Estimates, from a fitted model

Columns: ML-estimated thermal conductivity [W/(m K)]; ML-estimated Debye temperature [kelvin]; ML-estimated average atomic volume [Å³]
Ge2 Li1 O6 Sc1: 5.4 518 11.79
Ag3 Gd4 Se8 Tl1: 0.64 190 25.1
Br1 Ru3: 20 297 16.57
B5 Ba1 Ce1 O10: 3.4 477 11.38
Be2 Ge1 P4 Sn1: 21 482 18.55
Cd0.43Mn0.57Te: 1.8 163 31.4
MnSi2: 10 729 12.21
Cu3NbS3.94Se0.06 (P-43m, No. 215): 3.9 290 20.3
Li1 Se2 Y1: 2.6 268 23.3
Zr0.92Lu0.08Se0.9: 4.0 322 20.7
CeTa12Fe4: 9 278 17.03
Ti0.974Zr0.0408Ta0.0612Al0.924: 22 490 16.54
Si0.85Ga0.15: 13 520 19.85
CeSb12Se4: 0.75 198 28.9
Rb2 Rh3 S2: 5.7 196 24.1
Ba2 Cd2 Fe12 Hg3 S25: 1.7 243 21.7